{"formula": "tetragonal Sr2AsO4", "sg": "I4/mmm, No. 139", "xc": "ML-r²SCAN, quasi-harmonic to first order", "r2SCAN-calculated average linear thermal expansivity at T = 300 K [×10⁻⁶ K⁻¹]": 15.6}